# Output of a DFT surrogate (not first-principles results)

Calculations on orthorhombic MnNi4Pt (Cmmm) with ML-r²SCAN yield a shear elastic modulus of 96 GPa.
With ML-r²SCAN, we obtain for rhombohedral Zr5Si2C2N6 (R-3m) a predicted E_g of 0.00 eV.
With ML-r²SCAN, we obtain for orthorhombic Li3Mg2Al3HgP6 (I2_12_12_1) a shear elastic modulus of 40.1 GPa.
With ML-r2SCAN+rVV10 with HSE06 band edges, we obtain for H_i in monoclinic CdSnSbP (Cc) (in the growth limit that most favours this defect) (remark: further charges may be stable) an E_form (E_F at midgap) of 1.26 eV.